Estimates from a network trained on simulations for materials that may not exist.

crystal, space group, theory, elastic stiffness C13 [GPa]
Rb2TiO3, #15, ML-DFT (r2SCAN), 26
Hf6RhZn2, #189, ML-DFT (r2SCAN), 91
Hf4Ni2S, #12, ML-DFT (r2SCAN), 106
GaCoO3, R-3, ML-DFT (r2SCAN), 159
PbBF6, #166, ML-DFT (r2SCAN), 26
Zr6Fe16Si7, #139, ML-DFT (r2SCAN), 95
SrCa2Ga2Si2, #71, ML-DFT (r2SCAN), 25
Ca2ThSn3RuN3, #1, ML-r²SCAN+rVV10, 44
ScHfGaAl, P4mm, ML-DFT (r2SCAN), 81
Ag2SF, #74, ML-DFT (r2SCAN), 61
SrNbIrO6, #149, ML-DFT (r2SCAN), 59
H5C10BrN2ClF, #4, ML-r²SCAN+rVV10, 10
PdZrSe4, #10, ML-r²SCAN+rVV10, 20
LiZr2O2, #166, ML-DFT (r2SCAN), 57
Y4PdAg3, #123, ML-DFT (r2SCAN), 60
AuTaS3, #11, ML-r²SCAN+rVV10, 25